ML estimates for real and hypothetical materials (not calculations):

ML-DFT (r2SCAN) run on orthorhombic CuMg3O (Cmcm, No. 63) finished: longitudinal sound speed = 6.36 km/s
ML-DFT (r2SCAN) run on rhombohedral CuPd2Zn16 (R3m, No. 160) finished: longitudinal sound speed = 4.56 km/s
ML-DFT (r2SCAN) run on rhombohedral Pt2Sb3 (R-3c, No. 167) finished: longitudinal sound speed = 3.87 km/s
ML-DFT (r2SCAN) run on tetragonal ScSn6Y (P4/mmm, No. 123) finished: longitudinal sound speed = 3.52 km/s
ML-DFT (r2SCAN) run on triclinic Ca14Ge7PPd13 (P-1, No. 2) finished: longitudinal sound speed = 4.38 km/s
ML-DFT (r2SCAN) run on Co3Br5 (Cmmm) finished: longitudinal sound speed = 3.01 km/s
ML-DFT (r2SCAN) run on Ca3Mn2Be3Zn2Ag4Ru (R-3m) finished: longitudinal sound speed = 4.51 km/s
ML-DFT (r2SCAN) run on rhombohedral Ga2Lu3 (R-3, No. 148) finished: longitudinal sound speed = 3.67 km/s
ML-DFT (r2SCAN) run on tetragonal HfNO3Zr3 (I4/mmm, No. 139) finished: longitudinal sound speed = 6.47 km/s
ML-DFT (r2SCAN) run on hexagonal RuTe (P63/mmc, No. 194) finished: longitudinal sound speed = 4.65 km/s
ML-DFT (r2SCAN) run on tetragonal Co2OZn (P4/mmm, No. 123) finished: longitudinal sound speed = 5.70 km/s
ML-DFT (r2SCAN) run on orthorhombic AuRhW (Imma, No. 74) finished: longitudinal sound speed = 4.48 km/s
ML-r2SCAN+rVV10 run on Mg2TeSe (R3m) finished: longitudinal sound speed = 4.23 km/s
ML-DFT (r2SCAN) run on trigonal CaCuIrO6 (P312, No. 149) finished: longitudinal sound speed = 5.26 km/s
ML-DFT (r2SCAN) run on orthorhombic Ag4Ge3ReSc4 (Cmmm, No. 65) finished: longitudinal sound speed = 4.69 km/s
ML-DFT (r2SCAN) run on cubic AlBiCoGePt3Zr3 (F-43m, No. 216) finished: longitudinal sound speed = 4.54 km/s
ML-DFT (r2SCAN) run on hexagonal In2NdRh3 (P6/mmm, No. 191) finished: longitudinal sound speed = 4.70 km/s
ML-DFT (r2SCAN) run on cubic LuSn3 (Pm-3m, No. 221) finished: longitudinal sound speed = 3.08 km/s
ML-DFT (r2SCAN) run on monoclinic Au6Ce3Ge3Ni4Sb12Sc3 (C2/m, No. 12) finished: longitudinal sound speed = 3.88 km/s
ML-DFT (r2SCAN) run on Rh2Ir3Si (Cmmm) finished: longitudinal sound speed = 5.56 km/s
ML-r2SCAN+rVV10 run on rhombohedral AgCr2Te8Ti2 (R3m, No. 160) finished: longitudinal sound speed = 3.03 km/s
ML-DFT (r2SCAN) run on hexagonal As6Nb5 (P-6m2, No. 187) finished: longitudinal sound speed = 5.81 km/s
ML-DFT (r2SCAN) run on monoclinic BiMnO2 (C2/m, No. 12) finished: longitudinal sound speed = 4.04 km/s
ML-DFT (r2SCAN) run on hexagonal CGaTi2 (P63/mmc, No. 194) finished: longitudinal sound speed = 7.59 km/s
ML-DFT (r2SCAN) run on Ba5Zn3 (P4/mmm) finished: longitudinal sound speed = 2.60 km/s
ML-r2SCAN+rVV10 run on hexagonal GaLaSb2 (P6/mmm, No. 191) finished: longitudinal sound speed = 3.91 km/s
ML-r2SCAN+rVV10 run on tetragonal Al2Br10OTe4 (P-4b2, No. 117) finished: longitudinal sound speed = 2.35 km/s
ML-DFT (r2SCAN) run on CuAu4Zn5 (P4/mmm) finished: longitudinal sound speed = 3.57 km/s
ML-DFT (r2SCAN) run on monoclinic GeMg4O16Ti5 (Cm, No. 8) finished: longitudinal sound speed = 7.95 km/s
ML-DFT (r2SCAN) run on orthorhombic Ca3Mg8Y (Pmmm, No. 47) finished: longitudinal sound speed = 5.58 km/s
ML-DFT (r2SCAN) run on tetragonal CaGe4Ru (I4/mcm, No. 140) finished: longitudinal sound speed = 5.15 km/s
ML-DFT (r2SCAN) run on Al4Zn9Ga6Ag2 (P3m1) finished: longitudinal sound speed = 4.10 km/s